Formula & Method & Remark & Result \\
\hline
Ge₀.₁₈₇₅Si₀.₈₁₂₅–Ge₀.₈₇₅Si₀.₁₂₅ heterointerface, (001) orientation, at the in-plane lattice constant of Si₀.₇₅Ge₀.₂₅ & ML-HSE06 + spin-orbit coupling & this method failed a lab check & valence band offset ΔEv (positive if lower in Si₀.₁₂₅Ge₀.₈₇₅) -0.7 eV \\
Al₀.₉₃₇₅In₀.₀₆₂₅N–Ga₀.₅Al₀.₅N heterointerface, (0001) orientation, at the in-plane lattice constant of In₀.₁₂₅Al₀.₈₇₅N & ML-HSE06 + spin-orbit coupling & this method failed a lab check & valence band offset ΔEv (positive if lower in Al₀.₅Ga₀.₅N) -0.2 eV \\
In₀.₅Al₀.₂₅Ga₀.₂₅As–Ga₀.₇₅In₀.₂₅Sb heterointerface, (001) orientation, at the in-plane lattice constant of AlAs₀.₆₂₅Sb₀.₃₇₅ & ML-HSE06 + spin-orbit coupling & this method failed a lab check & valence band offset ΔEv (positive if lower in In₀.₂₅Ga₀.₇₅Sb) -1.1 eV \\
Si0.25Ge0.75/In0.375Al0.625P on GaAs(001) & ML-HSE06 + spin-orbit coupling & this method failed a lab check & valence band offset ΔEv (positive if lower in In₀.₃₇₅Al₀.₆₂₅P) 1.2 eV \\
In0.3125Ga0.6875As/Ge on GaAs(001) & ML-HSE06 + spin-orbit coupling & this method failed a lab check & valence band offset ΔEv (positive if lower in Ge) -0.4 eV \\
AlSb–Ga₀.₈₇₅In₀.₁₂₅P heterointerface, (001) orientation, at the in-plane lattice constant of GaAs & ML-HSE06 + spin-orbit coupling & this method failed a lab check & valence band offset ΔEv (positive if lower in In₀.₁₂₅Ga₀.₈₇₅P) 1.0 eV \\
Ga₀.₄₃₇₅In₀.₅₆₂₅As–Ga₀.₅₆₂₅Al₀.₄₃₇₅Sb heterointerface, (001) orientation, at the in-plane lattice constant of InP & ML-HSE06 + spin-orbit coupling & this method failed a lab check & valence band offset ΔEv (positive if lower in Al₀.₄₃₇₅Ga₀.₅₆₂₅Sb) -0.7 eV \\
Ge/Al0.4375Ga0.5625As on AlAs(001) & ML-HSE06 + spin-orbit coupling & this method failed a lab check & valence band offset ΔEv (positive if lower in Al₀.₄₃₇₅Ga₀.₅₆₂₅As) 0.9 eV \\
Si₀.₆₈₇₅Ge₀.₂₈₁₂₅Sn₀.₀₃₁₂₅–Sn₀.₀₆₂₅Si₀.₉₃₇₅ heterointerface, (001) orientation, at the in-plane lattice constant of Si₀.₅Ge₀.₅ & ML-HSE06 + spin-orbit coupling & this method failed a lab check & valence band offset ΔEv (positive if lower in Si₀.₉₃₇₅Sn₀.₀₆₂₅) 0.1 eV \\
In₀.₉₃₇₅Al₀.₀₆₂₅As₀.₈₇₅Sb₀.₁₂₅–Al₀.₁₈₇₅In₀.₈₁₂₅As heterointerface, (001) orientation, at the in-plane lattice constant of GaSb & ML-HSE06 + spin-orbit coupling & this method failed a lab check & valence band offset ΔEv (positive if lower in In₀.₈₁₂₅Al₀.₁₈₇₅As) 0.1 eV \\
Mg0.1875Hg0.8125Se/Hg0.3125Cd0.6875S0.5625Se0.4375 on InP(001) & ML-HSE06 + spin-orbit coupling & this method failed a lab check & valence band offset ΔEv (positive if lower in Hg₀.₃₁₂₅Cd₀.₆₈₇₅S₀.₅₆₂₅Se₀.₄₃₇₅) 0.4 eV \\
In0.1875Al0.8125As0.1875Sb0.8125/Al0.4375Ga0.5625Sb on Al0.5625Ga0.4375Sb(001) & ML-HSE06 + spin-orbit coupling & this method failed a lab check & valence band offset ΔEv (positive if lower in Al₀.₄₃₇₅Ga₀.₅₆₂₅Sb) -0.2 eV \\
In₀.₀₆₂₅Al₀.₈₁₂₅Ga₀.₁₂₅As₀.₃₁₂₅Sb₀.₆₈₇₅–Ga₀.₆₂₅In₀.₃₇₅As heterointerface, (001) orientation, at the in-plane lattice constant of InP & ML-HSE06 + spin-orbit coupling & this method failed a lab check & valence band offset ΔEv (positive if lower in In₀.₃₇₅Ga₀.₆₂₅As) 0.2 eV \\
Ga₀.₇₅In₀.₂₅P–InP heterointerface, (001) orientation, at the in-plane lattice constant of InP & ML-HSE06 + spin-orbit coupling & this method failed a lab check & valence band offset ΔEv (positive if lower in InP) 0.3 eV \\
AlSb₀.₁₈₇₅As₀.₈₁₂₅–AlP₀.₀₆₂₅As₀.₉₃₇₅ heterointerface, (001) orientation, at the in-plane lattice constant of GaAs & ML-HSE06 + spin-orbit coupling & this method failed a lab check & valence band offset ΔEv (positive if lower in AlAs₀.₉₃₇₅P₀.₀₆₂₅) 0.4 eV \\
In₀.₂₅Ga₀.₇₅As₀.₇₅Sb₀.₂₅–InAs heterointerface, (001) orientation, at the in-plane lattice constant of GaAs₀.₂₅Sb₀.₇₅ & ML-HSE06 + spin-orbit coupling & this method failed a lab check & valence band offset ΔEv (positive if lower in InAs) 0.2 eV \\
In₀.₁₂₅Al₀.₆₈₇₅Ga₀.₁₈₇₅N–Ga₀.₇₅Al₀.₂₅N heterointerface, (0001) orientation, at the in-plane lattice constant of In₀.₀₆₂₅Al₀.₉₃₇₅N & ML-HSE06 + spin-orbit coupling & this method failed a lab check & valence band offset ΔEv (positive if lower in Al₀.₂₅Ga₀.₇₅N) -0.1 eV \\
GaAs0.1875P0.25Sb0.5625/GaAs0.8125P0.1875 on GaAs(001) & ML-HSE06 + spin-orbit coupling & this method failed a lab check & valence band offset ΔEv (positive if lower in GaAs₀.₈₁₂₅P₀.₁₈₇₅) 0.7 eV \\
In₀.₁₈₇₅Ga₀.₈₁₂₅As₀.₆₂₅P₀.₃₇₅–AlP₀.₆₈₇₅As₀.₃₁₂₅ heterointerface, (001) orientation, at the in-plane lattice constant of In₀.₁₈₇₅Ga₀.₈₁₂₅P & ML-HSE06 + spin-orbit coupling & this method failed a lab check & valence band offset ΔEv (positive if lower in AlAs₀.₃₁₂₅P₀.₆₈₇₅) 0.9 eV \\
Ga₀.₉₃₇₅Al₀.₀₆₂₅N–In₀.₃₁₂₅Al₀.₅₆₂₅Ga₀.₁₂₅N heterointerface, (0001) orientation, at the in-plane lattice constant of Al₀.₄₃₇₅Ga₀.₅₆₂₅N & ML-HSE06 + spin-orbit coupling & this method failed a lab check & valence band offset ΔEv (positive if lower in In₀.₃₁₂₅Al₀.₅₆₂₅Ga₀.₁₂₅N) -0.1 eV \\
Ga₀.₈₇₅In₀.₁₂₅As–Ga₀.₃₇₅In₀.₆₂₅As heterointerface, (001) orientation, at the in-plane lattice constant of InP & ML-HSE06 + spin-orbit coupling & this method failed a lab check & valence band offset ΔEv (positive if lower in In₀.₆₂₅Ga₀.₃₇₅As) 0.1 eV \\
In₀.₀₆₂₅Al₀.₉₃₇₅As₀.₀₆₂₅P₀.₉₃₇₅–GaP₀.₆₂₅As₀.₃₇₅ heterointerface, (110) orientation, at the in-plane lattice constant of GaP & ML-HSE06 + spin-orbit coupling & this method failed a lab check & valence band offset ΔEv (positive if lower in GaAs₀.₃₇₅P₀.₆₂₅) -0.8 eV \\
InP–AlSb heterointerface, (001) orientation, at the in-plane lattice constant of ZnTe & ML-HSE06 + spin-orbit coupling & this method failed a lab check & valence band offset ΔEv (positive if lower in AlSb) -0.6 eV \\
Ge₀.₂₈₁₂₅Si₀.₇₁₈₇₅–Sn₀.₀₆₂₅Si₀.₉₃₇₅ heterointerface, (001) orientation, at the in-plane lattice constant of Si₀.₅Ge₀.₅ & ML-HSE06 + spin-orbit coupling & this method failed a lab check & valence band offset ΔEv (positive if lower in Si₀.₉₃₇₅Sn₀.₀₆₂₅) 0.1 eV \\
Ga₀.₀₆₂₅Al₀.₉₃₇₅Sb–GaAs₀.₁₂₅P₀.₅Sb₀.₃₇₅ heterointerface, (001) orientation, at the in-plane lattice constant of In₀.₆₂₅Al₀.₃₇₅As & ML-HSE06 + spin-orbit coupling & this method failed a lab check & valence band offset ΔEv (positive if lower in GaAs₀.₁₂₅P₀.₅Sb₀.₃₇₅) 0.0 eV \\
Hg0.4375Mg0.5625S/Si0.28125Ge0.71875 on GaAs(001) & ML-HSE06 + spin-orbit coupling & this method failed a lab check & valence band offset ΔEv (positive if lower in Si₀.₂₈₁₂₅Ge₀.₇₁₈₇₅) -1.7 eV \\
In0.1875Al0.8125P/Al0.5625Ga0.4375As on ZnSe(110) & ML-HSE06 + spin-orbit coupling & this method failed a lab check & valence band offset ΔEv (positive if lower in Al₀.₅₆₂₅Ga₀.₄₃₇₅As) -0.6 eV \\
Hg₀.₂₅Zn₀.₇₅S₀.₅₆₂₅Se₀.₄₃₇₅–MgTe heterointerface, (110) orientation, at the in-plane lattice constant of Ge₀.₉Sn₀.₁ & ML-HSE06 + spin-orbit coupling & this method failed a lab check & valence band offset ΔEv (positive if lower in MgTe) -0.7 eV \\
AlSb–GaSb₀.₉₃₇₅P₀.₀₆₂₅ heterointerface, (001) orientation, at the in-plane lattice constant of InAs & ML-HSE06 + spin-orbit coupling & this method failed a lab check & valence band offset ΔEv (positive if lower in GaP₀.₀₆₂₅Sb₀.₉₃₇₅) -0.4 eV \\
In₀.₈₇₅Ga₀.₁₂₅As₀.₈₁₂₅P₀.₁₈₇₅–CdS heterointerface, (110) orientation, at the in-plane lattice constant of InP & ML-HSE06 + spin-orbit coupling & this method failed a lab check & valence band offset ΔEv (positive if lower in CdS) 1.4 eV \\
GaSb₀.₃₁₂₅As₀.₆₈₇₅–Ge₀.₃₇₅Si₀.₆₂₅ heterointerface, (001) orientation, at the in-plane lattice constant of GaAs & ML-HSE06 + spin-orbit coupling & this method failed a lab check & valence band offset ΔEv (positive if lower in Si₀.₆₂₅Ge₀.₃₇₅) 0.3 eV \\
Al₀.₂₅In₀.₇₅P–GaSb₀.₃₇₅P₀.₆₂₅ heterointerface, (001) orientation, at the in-plane lattice constant of In₀.₇₅Al₀.₂₅P & ML-HSE06 + spin-orbit coupling & this method failed a lab check & valence band offset ΔEv (positive if lower in GaP₀.₆₂₅Sb₀.₃₇₅) -0.8 eV \\